1. hexagonal intermetallic CuSc [P6_3/mmc], Cu–Sc antisite pair, charge: 0: ML-r2SCAN meta-GGA energy to exchange two nearby atoms 2.07 eV
2. triclinic Cu3AlGeS5 [P1], Al–S antisite pair, charge: 0: ML-r2SCAN meta-GGA energy to exchange two nearby atoms 5.58 eV